A fitted model's guesses for known or invented materials

## two-layer TaNi2Te2
ML-r2SCAN+rVV10 results
remark: this method failed a lab check
separation energy per unit area: 0.371 J/m²

## bilayer Ta2PdI6
ML-r2SCAN+rVV10 results
remark: this method failed a lab check
separation energy per unit area: 0.248 J/m²

## bilayer AlSe
ML-r2SCAN+rVV10 results
remark: this method failed a lab check
separation energy per unit area: 0.224 J/m²

## two-layer Hf5P2S4
ML-r2SCAN+rVV10 results
remark: this method failed a lab check
separation energy per unit area: 0.386 J/m²

## two-layer SbTe2
ML-r2SCAN+rVV10 results
remark: this method failed a lab check
separation energy per unit area: 0.362 J/m²

## two-layer FeO2
ML-r2SCAN+rVV10 results
remark: this method failed a lab check
separation energy per unit area: 0.418 J/m²

## bilayer CuCl2
ML-r2SCAN+rVV10 results
remark: this method failed a lab check
separation energy per unit area: 0.211 J/m²

## bilayer MnSe
ML-r2SCAN+rVV10 results
remark: this method failed a lab check
separation energy per unit area: 0.350 J/m²

## two-layer IrS
ML-r2SCAN+rVV10 results
remark: this method failed a lab check
separation energy per unit area: 0.520 J/m²

## two-layer LiOH
ML-r2SCAN+rVV10 results
remark: this method failed a lab check
separation energy per unit area: 0.307 J/m²

## two-layer SbBiO3
ML-r2SCAN+rVV10 results
remark: this method failed a lab check
separation energy per unit area: 0.403 J/m²

## two-layer TaCoSe2
ML-r2SCAN+rVV10 results
remark: this method failed a lab check
separation energy per unit area: 0.360 J/m²

## two-layer Ni2ScTe2
ML-r2SCAN+rVV10 results
remark: this method failed a lab check
separation energy per unit area: 0.379 J/m²

## two-layer PtOBr2
ML-r2SCAN+rVV10 results
remark: this method failed a lab check
separation energy per unit area: 0.255 J/m²

## two-layer LiNH3I
ML-r2SCAN+rVV10 results
remark: this method failed a lab check
separation energy per unit area: 0.272 J/m²

## two-layer TaFeSe3
ML-r2SCAN+rVV10 results
remark: this method failed a lab check
separation energy per unit area: 0.314 J/m²

## bilayer ZnSeO3(H2O)
ML-r2SCAN+rVV10 results
remark: this method failed a lab check
separation energy per unit area: 0.267 J/m²

## two-layer MgCl2
ML-r2SCAN+rVV10 results
remark: this method failed a lab check
separation energy per unit area: 0.168 J/m²

## two-layer Ta2AgSe4
ML-r2SCAN+rVV10 results
remark: this method failed a lab check
separation energy per unit area: 0.400 J/m²

## bilayer PTeS
ML-r2SCAN+rVV10 results
remark: this method failed a lab check
separation energy per unit area: 0.274 J/m²

## two-layer InGeS
ML-r2SCAN+rVV10 results
remark: this method failed a lab check
separation energy per unit area: 0.258 J/m²

## bilayer Sb2Se2O
ML-r2SCAN+rVV10 results
remark: this method failed a lab check
separation energy per unit area: 0.327 J/m²

## bilayer Al2SeS
ML-r2SCAN+rVV10 results
remark: this method failed a lab check
separation energy per unit area: 0.229 J/m²

## two-layer NiS2
ML-r2SCAN+rVV10 results
remark: this method failed a lab check
separation energy per unit area: 0.448 J/m²

## two-layer FeAl2Se4
ML-r2SCAN+rVV10 results
remark: this method failed a lab check
separation energy per unit area: 0.251 J/m²

## two-layer MnSb2H12
ML-r2SCAN+rVV10 results
remark: this method failed a lab check
separation energy per unit area: 0.228 J/m²

## bilayer SrI2
ML-r2SCAN+rVV10 results
remark: this method failed a lab check
separation energy per unit area: 0.180 J/m²

## bilayer Sb4S3Se3
ML-r2SCAN+rVV10 results
remark: this method failed a lab check
separation energy per unit area: 0.306 J/m²

## two-layer LuHCl
ML-r2SCAN+rVV10 results
remark: this method failed a lab check
separation energy per unit area: 0.236 J/m²

## two-layer CaHI
ML-r2SCAN+rVV10 results
remark: this method failed a lab check
separation energy per unit area: 0.229 J/m²

## two-layer Ga2Nb5
ML-r2SCAN+rVV10 results
remark: this method failed a lab check
separation energy per unit area: 0.421 J/m²

## two-layer SeP2S6
ML-r2SCAN+rVV10 results
remark: this method failed a lab check
separation energy per unit area: 0.240 J/m²